Approximate values: calculated results with some random noise added.

In the case of interstitial He diffusion in SnO2 (P42/mnm, rutile, q=0), the migration energy along [0 0 1] from approximate HSE06 is 0.2 eV.
For interstitial As diffusion in YOF (R-3m, rhombohedral, q=-1) (remark: The lowest form's or the saddle's largest moves, in the smaller cell and then in HSE06, add up to over 0.8 Å, so HSE06's value is less sure), the migration energy (E_m) for three-dimensional transport at the approximate HSE06 level of theory is 1.36 eV.
The energy of segregation from the bulk obtained with approximate HSE06 + spin-orbit coupling for Sn for Si in plane 1 (site 2, with 1 Ti and 4 Si as neighbours) at a contact of amorphous Ti0.50Si0.50 on Si, wide sample 9 is -0.3 eV.
According to approximate r²SCAN, the unrelaxed W_ad for crystalline Mo3VC4 on amorphous Al2O3 (remark: a learned potential made the glass) equals about 0.6 J/m2.
Entry for the AlAs–In0.25Al0.75As0.3125P0.6875 heterointerface, coherently strained to (110)-oriented GaAs: approximate HSE06 + spin-orbit coupling conduction band offset ΔE_c (positive if lower in AlAs) = about 0.07 eV.
The approximate HSE06 prediction for the total energy with the impurity replacing Si in the first atomic layer of Si minus that with it at the main interface site of Se substituting for Ge or Si at the Ge/Si(001) heterointerface (1.69 x 10^14 cm^-2) is 0.0 eV.
The entry for Te in place of N at the interface of Al0.25Ga0.75N on GaN(0001) (2.85×10¹⁴ per cm²) records the approximate HSE06 energy for N-site substitution in the Al0.25Ga0.75N interior with respect to the main interfacial site as about 0.2 eV.
Modelling the P-1 HfZrO4 (101) [baddeleyite (-101)]/Pnna BiTaO4 (110) interface with approximate r2SCAN+rVV10 with HSE06 band edges, one finds that the valence band offset ΔE_v (positive if lower in BiTaO4) is -0.1 eV.
Turning to the N_O–Mg_Hf pair in monoclinic HfO2 (P21/c), the approximate HSE06 E_b for neutral defects (positive = bound) amounts to 2.55 eV.
With exchange and correlation described by approximate HSE06, the valence band offset ΔE_v (positive if lower in GaAs) for the Al0.5Ga0.5As/GaAs(001) heterojunction is -0.35 eV.
The predicted trap depth E_c − E_t (2+/+) for interstitial H next to interstitial O in monoclinic ZrO2 (P21/c), using approximate HSE06, is about 4.62 eV.
The value we adopt for the approximate r²SCAN substitutional impurity energy in the bulk of the silicon, referenced to the principal interfacial site of Ga in place of Ge or Si at the interface of Si0.5Ge0.5 on Si(110) (1.19×10¹⁴ per cm²) (remark: the alloy is an ordered stand-in) is about 0.3 eV.
The unrelaxed W_ad obtained with approximate r²SCAN for AlHf on amorphous SiO2 (remark: a learned potential made the glass) is 1.6 J/m2.
For the Ga_Al–C_O pair in α-Al2O3, the approximate HSE06 E_b for neutral defects (positive = bound) is 0.03 eV.
For reference, the approximate HSE06 E_b for neutral defects (positive = bound) for the Sr_Zr–Ga_Zr pair in baddeleyite (ZrO2) (remark: the host may rearrange around Ga_Zr–Sr_Zr(0); the host may rearrange around Sr_Zr(0)) is about 1.03 eV.
